| compound | theory | unrelaxed W_sep [J/m2] |
|---|---|---|
| graphite/1L-ZrS3 junction | ML-r²SCAN+rVV10 | 0.3 |
| monolayer PtS2 on Cd(10-10) | ML-r²SCAN+rVV10 | 0.5 |